Estimated by a model fitted to DFT

With ML-HSE06, we obtain for the Mg-on-Al substitution in the first coordination shell of substitutional Sn on the Al site in wurtzite AlN (remark: shallow levels aren't counted) a transition level above valence band (0/-2) of 4.96 eV.
With surrogate HSE06, we obtain for Ta at a site normally held by Ga with a single As atom replacing Ga as its nearest neighbour in zinc-blende GaAs (remark: shallow levels aren't counted) a thermodynamic charge transition level (+1/0) from the valence band of 0.92 eV.
Calculations on a complex of tellurium at an oxygen site and tungsten at a hafnium site in polar orthorhombic HfO2 with estimated HSE06 (remark: shallow levels aren't counted) yield a transition level above valence band (+1/0) of 3.5 eV.
With surrogate HSE06, we obtain for the O_C substitutional defect adjacent to substitutional N on the C site in diamond (remark: shallow levels aren't counted) a location of ε(+1/0) above the valence band edge of 2.21 eV.
Calculations on the first-neighbour pair formed by the Cd_In substitutional defect and substitutional Nb on the In site in zinc-blende InP with ML-HSE06 (remark: shallow levels aren't counted) yield a location of ε(+1/0) above the valence band edge of 1.05 eV.
Calculations on Si on B's site next to Sn on B's site in zinc-blende BAs with ML-estimated HSE06 (remark: shallow levels aren't counted) yield a transition level above valence band (+2/+1) of 1.72 eV.
With ML-HSE06, we obtain for a complex of Lu substituting for Al and P replacing an O atom in θ-Al2O3 (remark: shallow levels aren't counted) a transition level above valence band (+4/+3) of 0.51 eV.
With surrogate HSE06, we obtain for substitutional B on the Zr site immediately neighbouring a single Mg atom replacing Hf in HfZrO4 (space group Pc) (an ordered alloy) (remark: shallow levels aren't counted) a E(+1/0) − E_VBM of 0.84 eV.
Calculations on the F interstitial directly beside an interstitial O atom in zinc-blende SiGe (space group F-43m) (an ordered alloy) with surrogate HSE06 (remark: shallow levels aren't counted) yield a ε(+1/-1) referenced to the valence band edge of 0.39 eV.
Calculations on a nearest-neighbor pair of an O interstitial and an extra, interstitial Cr atom in bulk hexagonal BN with estimated HSE06 (remark: shallow levels aren't counted) yield a transition level above valence band (+1/0) of 2.44 eV.
Calculations on a defect pair of an interstitial vanadium atom and a gallium substitutional in c-Si with ML-hybrid DFT (HSE06) (remark: shallow levels aren't counted) yield a transition level above valence band (+1/0) of 0.88 eV.
Calculations on the 1NN complex of substitutional Ag on the Ga site with a single Mg atom replacing Ga in β-Ga2O3 with ML-predicted HSE06 (remark: shallow levels aren't counted) yield a transition level for +1/0 relative to the VBM of 0.65 eV.
Calculations on an extra Cr atom between lattice sites with the K_i defect as its nearest neighbour in rutile (TiO2) with surrogate HSE06 (remark: shallow levels aren't counted) yield a E(+4/+3) − E_VBM of 1.56 eV.
Calculations on the first-neighbour pair formed by substitutional W on the Cu site and the H interstitial in cuprite Cu2O with ML-estimated HSE06 (remark: shallow levels aren't counted) yield a transition level above valence band (+1/0) of 0.65 eV.
Calculations on a single Zn atom replacing Ge and Si at a site normally held by Ge side by side in rutile GeO2 (space group P42/mnm) with ML-HSE06 (remark: shallow levels aren't counted) yield a -1/-2 charge-state transition energy above the VBM of 1.33 eV.
Calculations on a complex of a Li atom occupying a Si site and S substituting for O in α-quartz SiO2 (space group P3221) with surrogate HSE06 (remark: shallow levels aren't counted) yield a transition level above valence band (-1/-3) of 5.47 eV.
Calculations on the 1NN complex of the F_O substitutional defect with S at a site normally held by O in bixbyite In2O3 with ML-HSE06 (remark: shallow levels aren't counted) yield a thermodynamic charge transition level (+5/+3) from the valence band of 0.53 eV.
Calculations on a nearest-neighbor pair of an extra, interstitial C atom and a Zr vacancy in baddeleyite (ZrO2) with estimated HSE06 (remark: shallow levels aren't counted) yield a E(0/-2) − E_VBM of 3.51 eV.
Calculations on the In-on-W substitution next to a single Al atom replacing W in 2H-WS2 with surrogate HSE06 (remark: shallow levels aren't counted) yield a -2/-3 charge-state transition energy above the VBM of 0.93 eV.
Calculations on a single N interstitial with a single Si atom replacing Zn as its nearest neighbour in wurtzite ZnO (space group P63mc) with estimated HSE06 (remark: shallow levels aren't counted) yield a +2/+1 ionization level above the VBM of 0.41 eV.
Calculations on one Mo atom in place of a host Si atom in the first coordination shell of the O_N substitutional defect in sinoite (Si2N2O) with estimated HSE06 (remark: shallow levels aren't counted) yield a (+1/0) level measured from the valence band maximum of 3.46 eV.
Calculations on B on In's site next to Cd on Ga's site in InGaZnO4 (space group P2/m) (an ordered alloy) with estimated HSE06 (remark: shallow levels aren't counted) yield a +1/0 thermodynamic level (from VBM) of 0.38 eV.
With ML-estimated HSE06, we obtain for In on Sn's site next to In on Sn's site in litharge-type SnO (remark: shallow levels aren't counted) a -1/-2 level, VBM-referenced of 0.27 eV.
With surrogate HSE06, we obtain for the 1NN complex of a single Ga atom replacing Si with one Mn atom in place of a host Si atom in 4H-SiC (remark: shallow levels aren't counted) a E(-1/-2) − E_VBM of 2.08 eV.